A fitted model's guesses for materials that may not exist (not first-principles results).

ML-RPBE run on Nb2Ta2B2C3S3 (R3m, No. 160), (01-18) slab finished: CO adsorption energy (RPBE) = -1.19 eV
ML-RPBE run on IrMn2Ti3 (P4/mmm, No. 123), (112) slab finished: O adsorption energy (RPBE) = -2.36 eV
ML-RPBE run on Mo2Ti3Si3 (P6_3/mcm, No. 193), (0001) slab finished: OH adsorption energy (RPBE) = -1.82 eV
an ML model of the study of adsorption in HSE06 (starting from r²SCAN's structures) run on ZnPt5Fe4 (C2/m, No. 12), (310) slab finished: E_ad of H using HSE06 = -0.64 eV
ML-RPBE run on Nd2O3 (P-3m1), (01-11) surface finished: N adsorption energy (RPBE) = 2.12 eV
ML-RPBE run on NiMn3Ge2 (Ibam, No. 72), (001) slab finished: N adsorption energy (RPBE) = 0.29 eV
ML-DFT (r2SCAN) run on PdCuSeO4 (P2_1/c, No. 14), (010) slab finished: adsorption energy E_ads of H at the r2SCAN level = -0.65 eV
ML-DFT (r2SCAN) run on Y2Zr13Fe2Ge8 (Imma), (105) surface finished: adsorption energy E_ads of O at the r2SCAN level = -3.47 eV
ML-RPBE run on PdGeAl (P213), (100) surface finished: OH adsorption energy (RPBE) = -0.78 eV
an ML model of the study of adsorption in HSE06+D4 (starting from r²SCAN's structures) run on Zn3W5 (I4/mcm, No. 140), (101) slab finished: adsorption energy ΔE_O calculated with HSE06+D4 = -2.08 eV
an ML model of the study of adsorption in HSE06+D4 (starting from r²SCAN's structures) run on In2Pd3Y (P-3m1, No. 164), (10-10) slab finished: adsorption energy ΔE_O calculated with HSE06+D4 = -1.05 eV
an ML model of the study of adsorption in HSE06 (starting from r²SCAN+rVV10's structures) run on In4CdTe3 (P2/c, No. 13), (10-1) slab finished: E_ads of CO (HSE06) = -0.04 eV